# Surrogate-model predictions for known or invented materials (not first-principles results)

Calculations on interstitial nickel (Ni_i) diffusion in Ni6Ir2Ru4Rh3 (P2_1/c) (path: the easiest) with ML-r2SCAN on a learned potential's paths yield a migration barrier of 0.56 eV.

With ML-r2SCAN+rVV10, we obtain for a neutral missing silicon atom in Li2HgSiTe4 (I-42m) (Si-rich) a formation energy of 2.39 eV.

With ML-r2SCAN, we obtain for Nb2Pt9Al (P4/mmm) a plasma frequency of 2.53 eV.

Calculations on Sr3Zn2Sn4 (110) (C2/m) with ML-r2SCAN yield a work function of 3.33 eV.

Calculations on a CaCO3(10-14)/triclinic HfZrO4(001) [baddeleyite (001)] heterostructure with ML-r2SCAN+rVV10 with HSE06 band edges yield a valence offset (film less substrate) of -0.02 eV.

With ML-r2SCAN+rVV10, we obtain for CsTmCdTe3 (111) (Cmcm) a surface energy of 0.41 J/m².

Calculations on the AlAsP (P content 50%)–Si heterointerface on GaAs(110) with ML-HSE06+SOC (remark: this method failed a lab check) yield an electron barrier from the first layer into the second of -0.29 eV.

With ML-r2SCAN, we obtain for Gd(NO3)3 (12-1) (P2_1/c) (from the bulk band edges) an ionization energy of 8.61 eV.